Machine-learning estimates, not calculations

surrogate HSE06 gives S on Te's site next to interstitial Fe in zinc-blende ZnTe a binding energy of the +2 complex of 0.18 eV.
estimated HSE06 predicts that the Ga_Al-Sb_Al pair in α-Al2O3 has a binding energy when E_F lies at mid-gap of 0.06 eV.
ML-predicted HSE06 gives a complex of Mo in place of one Si atom and an O_i interstitial in 4H-SiC a complex binding energy with E_F at the valence band's top of 0.39 eV.
surrogate HSE06 predicts that the As_Al-Ga_Al complex in wurtzite AlN has a binding energy (positive if they attract) (Fermi level at the valence band's top) of 0.01 eV.